Machine-learning estimates, not calculations

| Formula | Functional | Remark | Result |
|---|---|---|---|
| Pnnm Zr2Se(110) on Fm-3m La(111) | ML-estimated r²SCAN+rVV10 | - | separation work 2.19 J/m2 |
| cubic Mo3Ge(100) on L12 NbRh3(100) | ML-estimated r²SCAN+rVV10 | - | separation work 4.38 J/m2 |
| Pm-3m LaZn(110) on I4/mcm Cr5B3(001) | ML-estimated r²SCAN+rVV10 | - | separation work 3.29 J/m2 |
| Fd-3m YIr2(111) on I4122 CdAs2(100) | ML-estimated r²SCAN+rVV10 | this method failed a lab check: work of separation | separation work 2.96 J/m2 |
| Cmc21 Ag2GeS3(100) on F-43m HoNiSb(110) | ML-estimated r²SCAN+rVV10 | - | separation work 1.37 J/m2 |
| cubic BaSnO3(110) on pyrochlore Gd2Sn2O7(110) | ML-estimated r²SCAN+rVV10 | - | separation work 1.53 J/m2 |
| TiAl(101) on an orthorhombic perovskite-structured YAlO3(010) substrate | ML-estimated r²SCAN+rVV10 | this method failed a lab check: a work of adhesion's change between two substrates | ideal work of separation (W_sep) 2.61 J/m2 |
| orthorhombic BaBr2(100) on cubic Ca3BiN(100) | ML-estimated r²SCAN+rVV10 | - | separation work 0.87 J/m2 |
| tetragonal NbAs(103) on rhombohedral Th3N4(0001) | ML-estimated r²SCAN+rVV10 | this method failed a lab check: work of separation | separation work 1.36 J/m2 |
| cubic LaSn3(110) on cubic Cu3NbSe4(110) | ML-estimated r²SCAN+rVV10 | this method failed a lab check: work of separation | separation work 1.25 J/m2 |
| Ba(110) on MgWO4(−111) (wolframite structure) | ML-estimated r²SCAN+rVV10 | this method failed a lab check: a work of adhesion's change between two substrates | ideal work of separation (W_sep) 1.33 J/m2 |
| Be(0001) on a C40-structured VSi2(11−21) substrate | ML-estimated r²SCAN+rVV10 | this method has passed no lab check, and failed one on pairs that react | ideal work of separation (W_sep) 2.77 J/m2 |